# Output of a DFT surrogate for real and hypothetical materials (not simulated directly)

Calculations on a (101) slab of monoclinic Mo6ZnTe6 [C2] with ML-RPBE yield a DFT-RPBE adsorption energy E_ads of N of 0.88 eV.

With an ML model of the study of adsorption in HSE06 (starting from r²SCAN+rVV10's structures), we obtain for a (101) slab of monoclinic Ir4Ag [C2/m] an E_ads(H) from HSE06 of -0.69 eV.

With ML-RPBE, we obtain for a (01-15) slab of rhombohedral Cu3GaIn8Sc2Y2 [R3m] a DFT-RPBE adsorption energy E_ads of S of -2.10 eV.

Calculations on a (120) slab of orthorhombic AlIn2Sb3 [Pmn21] with an ML model of the study of adsorption in HSE06+D4 (starting from r²SCAN's structures) yield an energy of adsorption of hydrogen from D4-corrected HSE06 of 0.53 eV.

Calculations on a (10-17) slab of rhombohedral Fe13Mn6Ge6B8 [R-3m] with ML-RPBE yield an E_ads of CO (RPBE) of -1.54 eV.

With an ML model of the study of adsorption in HSE06 (starting from r²SCAN's structures), we obtain for a (100) slab of orthorhombic TlBiO3 [Pna21] a HSE06 adsorption energy of OH of 1.54 eV.

Calculations on a (301) slab of tetragonal Pd8Mn [I4/mmm] with an ML model of the study of adsorption in HSE06 (starting from r²SCAN's structures) yield a HSE06 adsorption energy of H2O of -0.43 eV.

Calculations on a (211) slab of tetragonal AuPt6Mn [P4/mmm] with an ML model of the study of adsorption in HSE06+D4 (starting from r²SCAN's structures) yield an energy of adsorption of hydrogen from D4-corrected HSE06 of -0.77 eV.

Calculations on the (10-1) surface of Rb3ScU2S6 [C2/m] with an ML model of the study of adsorption in HSE06 (starting from r²SCAN's structures) yield an E_ads(O) from HSE06 of -0.82 eV.

With ML-r²SCAN, we obtain for a (001) slab of monoclinic Ga7As9N5 [Cm] a r2SCAN-calculated sulfur adsorption energy ΔE_S of -0.25 eV.

Calculations on a (101) slab of orthorhombic GaCo2Ge [Pmn21] with ML-r²SCAN yield a r2SCAN-calculated fluorine adsorption energy ΔE_F of -0.69 eV.

Calculations on a (21-30) slab of GaZr2C MAX phase with an ML model of the study of adsorption in HSE06 (starting from r²SCAN's structures) yield an E_ads(H) from HSE06 of -1.01 eV.

With an ML model of the study of adsorption in HSE06 (starting from r²SCAN+rVV10's structures), we obtain for a (110) slab of tetragonal InHg2AgTe4 [I-42m] an E_ads(O) from HSE06 of 2.23 eV.

Calculations on a (100) slab of tetragonal Pb4Fe14Mg21Y5 [I4] with ML-r²SCAN yield an adsorption energy of NH3 calculated with the r²SCAN functional of -0.97 eV.

With an ML model of the study of adsorption in HSE06+D4 (starting from r²SCAN's structures), we obtain for a (001) slab of orthorhombic Mn3KO6 [Cmcm] an E_ads of OH (HSE06+D4) of 1.62 eV.

Calculations on a (110) slab of tetragonal ZrSc4N2 [I4/mmm] with an ML model of the study of adsorption in HSE06 (starting from r²SCAN's structures) yield an E_ads(H) from HSE06 of -1.24 eV.

Calculations on a (11-20) slab of rhombohedral Mo2LaTi2 [R-3m] with ML-r²SCAN yield a r2SCAN-calculated nitrogen adsorption energy ΔE_N of -2.89 eV.

With ML-RPBE, we obtain for a (01-12) slab of rhombohedral TiB [R-3m] an E_ads of CO (RPBE) of -2.62 eV.

With ML-RPBE, we obtain for the (10-11) surface of La3RuIr2In3 [P-62m] a DFT-RPBE adsorption energy E_ads of N of -0.49 eV.

With ML-BEEF-vdW, on RPBE's structures, we obtain for the (001) surface of SbBr [C2/m] an E_ads(H) from BEEF-vdW of 0.92 eV.

Calculations on a (10-1) slab of monoclinic ZnCuAuSiSe4 [P21/c] with an ML model of the study of adsorption in HSE06 (starting from r²SCAN's structures) yield a HSE06 adsorption energy of CO of -0.46 eV.

Calculations on the (100) surface of Fe2PdAu [P4mm] with ML-RPBE yield a DFT-RPBE adsorption energy E_ads of N of 0.00 eV.

With ML-r²SCAN, we obtain for a (10-17) slab of rhombohedral AgSb3 [R-3m] an adsorption energy of CH3 calculated with the r²SCAN functional of 0.94 eV.

Calculations on the (001) surface of Al10Pd7Pt11 [P4/mmm] with an ML model of the study of adsorption in HSE06+D4 (starting from r²SCAN's structures) yield an energy of adsorption of hydrogen from D4-corrected HSE06 of -0.54 eV.

Calculations on a (014) slab of monoclinic Ti4Ge3Si [P21/m] with ML-BEEF-vdW, on RPBE's structures yield an E_ads(O) from BEEF-vdW of -1.41 eV.

Calculations on a (211) slab of cubic AlV6Sb [Pm-3] with an ML model of the study of adsorption in HSE06 (starting from r²SCAN's structures) yield a HSE06 adsorption energy of CO of -3.13 eV.

With ML-RPBE, we obtain for a (11-23) slab of rhombohedral Pb3Sb4O9 [R3c] an E_ads of OH (RPBE) of 1.00 eV.

Calculations on a (11-20) slab of rhombohedral Pd3Co13Fe8Mn4Gd [R3m] with ML-r²SCAN yield a r2SCAN-calculated fluorine adsorption energy ΔE_F of -1.69 eV.

Calculations on the (102) surface of IrSi [Pnma] with ML-RPBE yield a DFT-RPBE adsorption energy E_ads of C of 3.03 eV.

Calculations on a (001) slab of monoclinic Pb2Be2CsI3Br6 [P21] with an ML model of the study of adsorption in HSE06+D4 (starting from r²SCAN+rVV10's structures) yield an E_ads of CO (HSE06+D4) of -0.30 eV.

Calculations on a (110) slab of orthorhombic Ag2Ni [Immm] with ML-RPBE yield a DFT-RPBE adsorption energy E_ads of H of -0.21 eV.

With ML-r²SCAN, we obtain for a (114) slab of orthorhombic Mg5LaGe2 [Immm] a r2SCAN-calculated fluorine adsorption energy ΔE_F of -2.77 eV.